Formula	Space group	Case	Theory	Result
Ag₂SiS₃	Cmc2₁	Vac_Ag⁰ defect	ML-r2SCAN	change of the net moment by a vacancy -0.001 μB
KBaBr₃	Cmcm	-	ML-r²SCAN shifted to the HSE06 gap+SOC	birefringence at 589 nm 0.0205